Rough figures, taken from calculations and perturbed at random

Q: What does approximate r2SCAN give for Fe interstitial, q = +1 in Sc2O3 (bixbyite, unpaired electrons: 3)?
A: The energy barrier for diffusion (excluding formation) (in all three dimensions) is 1.12 eV.

Task: estimate the approximate r2SCAN result for B migration by the interstitial mechanism in SiC (P63mc) (4H, charge +3).
Answer: migration enthalpy (within the (0 0 1) plane) 1.6 eV

Task: estimate the approximate HSE06 result for mobile interstitial P in charge state +5 in rhombohedral LaAlO3 (remark: r2SCAN's barrier changed by +0.54 eV from the smaller supercell to the larger, so it may not be converged in the cell's size).
Answer: diffusion barrier (in all three dimensions) 1.36 eV

Q: What does approximate r2SCAN give for the interstitial Al atom carrying total charge +3 in β-Si3N4?
A: The migration energy (along [0 0 1]) is 0.07 eV.